La3Rh2Si4 (C2/m)
functional: ML-r²SCAN
elastic constant C$_{44}$: 48.2 GPa

Al$_3$ScY$_2$Ge$_6$ (I4/mcm, No. 140)
functional: ML-r²SCAN
elastic constant C$_{44}$: 36.8 GPa

Mo$_5$B$_6$ (Cmmm, No. 65)
functional: ML-r²SCAN
elastic constant C$_{44}$: 215.9 GPa

Ba$_2$RhCa (P4/nmm, No. 129)
functional: ML-r2SCAN+rVV10
elastic constant C$_{44}$: 5.1 GPa

Ni$_2$NbTi (P4/mmm, No. 123)
functional: ML-r²SCAN
elastic constant C$_{44}$: 84.1 GPa

In$_6$Zn$_6$LaCa (Cmmm, No. 65)
functional: ML-r²SCAN
elastic constant C$_{44}$: 25.2 GPa

Mg$_3$SO$_4$ (P2$_1$/m, No. 11)
functional: ML-r2SCAN+U
elastic constant C$_{44}$: 66.4 GPa

Sr8Be12Hg5I50 (P63/mmc)
functional: ML-r2SCAN+rVV10
elastic constant C$_{44}$: 3.5 GPa

Sr3Y5Cu18Ge2As8 (Cmmm)
functional: ML-r²SCAN
elastic constant C$_{44}$: 48.0 GPa

CsB$_3$F$_8$ (Cmcm, No. 63)
functional: ML-r²SCAN
elastic constant C$_{44}$: 4.2 GPa

ZrInCuOs (P-6m2)
functional: ML-r²SCAN
elastic constant C$_{44}$: 48.9 GPa

BiMn$_2$La$_{12}$Ba$_3$ (Cm, No. 8)
functional: ML-r2SCAN+rVV10
elastic constant C$_{44}$: 14.5 GPa